Task: estimate the ML-r2SCAN+rVV10 result for a-Bi2O3-ZrO2-WO3 (27.3 mol% ZrO2 and 21.2 mol% WO3, balance Bi2O3) (remark: a learned potential made the glass).
Answer: formation energy -2.0 eV/atom

Task: estimate the ML-r2SCAN+rVV10 result for a-Si0.57Ca0.27Ba0.16OxNy (N/(N+O) = 0.58) (remark: a learned potential made the glass).
Answer: formation energy -2.1 eV/atom

Q: What does ML-r2SCAN+rVV10 give for a-HfO2-Al2O3-La2O3-SiO2 (16 mol% Al2O3, 11 mol% SiO2 and 6.7 mol% La2O3, balance HfO2) (remark: a learned potential made the glass)?
A: The formation energy is -3.6 eV/atom.

Q: What does ML-r2SCAN+rVV10 give for amorphous S85Zn15 oxide (remark: a learned potential made the glass)?
A: The formation energy is -1.7 eV/atom.

Task: estimate the ML-r2SCAN+rVV10 result for a-Si0.54B0.34La0.12OxNy (N/(N+O) = 0.39) (remark: a learned potential made the glass).
Answer: formation energy -2.2 eV/atom

Q: What does ML-r2SCAN+rVV10 give for a-Al2O3-GeO2 (37.4 mol% GeO2, balance Al2O3) (remark: a learned potential made the glass)?
A: The formation energy is -2.8 eV/atom.

Task: estimate the ML-r2SCAN+rVV10 result for a-TeO2-La2O3-Al2O3 (25.7 mol% La2O3 and 21.3 mol% Al2O3, balance TeO2) (remark: a learned potential made the glass).
Answer: formation energy -2.6 eV/atom

Q: What does ML-r2SCAN+rVV10 give for amorphous Ti51Fe49 oxide (remark: a learned potential made the glass)?
A: The formation energy is -2.8 eV/atom.

Task: estimate the ML-r2SCAN+rVV10 result for amorphous Al2O3/Y2O3-doped SiO2 (11.3 mol% Al2O3 and 7.7 mol% Y2O3) (remark: a learned potential made the glass).
Answer: formation energy -3.1 eV/atom

Task: estimate the ML-r2SCAN+rVV10 result for a-Se67La20Sn13 (remark: a learned potential made the glass).
Answer: formation energy -1.0 eV/atom

Task: estimate the ML-r2SCAN+rVV10 result for a-Mg34Si33S33 (remark: a learned potential made the glass).
Answer: formation energy -0.9 eV/atom

Q: What does ML-r2SCAN+rVV10 give for a-Se65As15Te11Ge9 (remark: a learned potential made the glass)?
A: The formation energy is 0.0 eV/atom.

Q: What does ML-r2SCAN+rVV10 give for amorphous Si71Na24B5 oxide (remark: a learned potential made the glass)?
A: The formation energy is -2.8 eV/atom.

Q: What does ML-r2SCAN+rVV10 give for a-Si72Ti12C11O5 (mass density 2.235 g cm⁻³) (remark: a learned potential made the glass)?
A: The formation energy is -0.1 eV/atom.

Task: estimate the ML-r2SCAN+rVV10 result for amorphous B2O3/Na2O/Al2O3-doped SiO2 (8.5 mol% B2O3, 4 mol% Na2O and 1.1 mol% Al2O3) (remark: a learned potential made the glass).
Answer: formation energy -2.9 eV/atom

Q: What does ML-r2SCAN+rVV10 give for amorphous Si57Al38Ni5 oxynitride with 12% N (remark: a learned potential made the glass)?
A: The formation energy is -2.7 eV/atom.

Task: estimate the ML-r2SCAN+rVV10 result for amorphous Zr56Sc40Sr4 oxide (remark: a learned potential made the glass).
Answer: formation energy -3.7 eV/atom

Q: What does ML-r2SCAN+rVV10 give for amorphous C86Ti14 at 2.146 g/cm³ (remark: a learned potential made the glass)?
A: The formation energy is 0.3 eV/atom.

Q: What does ML-r2SCAN+rVV10 give for a-In2O3-SiO2-SnO2 (36.1 mol% SiO2 and 13.5 mol% SnO2, balance In2O3) (remark: a learned potential made the glass)?
A: The formation energy is -2.1 eV/atom.

Q: What does ML-DFT-r2SCAN give for amorphous Co31B24Si45 (remark: a learned potential made the glass)?
A: The formation energy is 0.0 eV/atom.

Task: estimate the ML-r2SCAN+rVV10 result for a-Bi2O3-ZrO2-HfO2 (29.9 mol% Bi2O3 and 16.9 mol% HfO2, balance ZrO2) (remark: a learned potential made the glass).
Answer: formation energy -2.7 eV/atom

Task: estimate the ML-r2SCAN+rVV10 result for amorphous Al43Si37La20 oxide (remark: a learned potential made the glass).
Answer: formation energy -3.3 eV/atom

Task: estimate the ML-r2SCAN+rVV10 result for amorphous La77Lu14Mg9 oxide (remark: a learned potential made the glass).
Answer: formation energy -3.6 eV/atom

Task: estimate the ML-r2SCAN+rVV10 result for a-Te0.58Ge0.28Si0.14O2 (remark: a learned potential made the glass).
Answer: formation energy -1.5 eV/atom

Q: What does ML-r2SCAN+rVV10 give for a-Hf0.89Mg0.11OxNy (N/(N+O) = 0.43) (remark: a learned potential made the glass)?
A: The formation energy is -2.8 eV/atom.

Q: What does ML-r2SCAN+rVV10 give for a-Al0.41Hf0.36Zr0.23OxNy (N/(N+O) = 0.44) (remark: a learned potential made the glass)?
A: The formation energy is -2.6 eV/atom.

Q: What does ML-r2SCAN+rVV10 give for a-TeO2-Nb2O5-HfO2-Al2O3 (27.3 mol% Nb2O5, 6.5 mol% HfO2 and 2.6 mol% Al2O3, balance TeO2) (remark: a learned potential made the glass)?
A: The formation energy is -2.1 eV/atom.

Q: What does ML-r2SCAN+rVV10 give for a-As36Ge34Ga30 (remark: a learned potential made the glass)?
A: The formation energy is -0.1 eV/atom.

Q: What does ML-r2SCAN+rVV10 give for amorphous Al38Hf36La26 oxynitride with 53% N (remark: a learned potential made the glass)?
A: The formation energy is -2.4 eV/atom.

Task: estimate the ML-DFT-r2SCAN result for a-Ti47N33Zr10Y10 (remark: a learned potential made the glass).
Answer: formation energy -1.1 eV/atom

Q: What does ML-r2SCAN+rVV10 give for amorphous Si36Al28Ti20B16 oxide (remark: a learned potential made the glass)?
A: The formation energy is -3.0 eV/atom.

Q: What does ML-r2SCAN+rVV10 give for a-TiO2-ZnO-Ta2O5 (29.6 mol% ZnO and 5.8 mol% Ta2O5, balance TiO2) (remark: a learned potential made the glass)?
A: The formation energy is -2.9 eV/atom.